Estimates, from a fitted model

<!-- Br5 Cl2 Cs1 Zn2 ML-estimated formation enthalpy: -1.4 eV/atom -->
Ge0.482Si1.446Sb1.82Te4.64Pb0.613 is described by an ML-estimated Debye temperature θ_D of 184 kelvin.
The material of interest, LuTa0.96Nb0.04Sb, has an ML-estimated Debye temperature of 220 K.
Input parameters for Cs10 Ge4 S17 Zn4: ML-estimated band gap = 3.3 electron-volts
Caption: Ce1 O1 S2 Sb1 unit cell. ML-estimated total thermal conductivity: 0.89 W/(m K).
Using S1 Te2? Its ML-estimated band gap is 1.1 electronvolts.
In the case of Al2Se0.3S2.7 (space group C2/m), the room-temperature ML-estimated band-gap energy is 4.00 electron volts.
Ba3 In2 N4 has an ML-estimated band gap that is 1.4 electron-volts.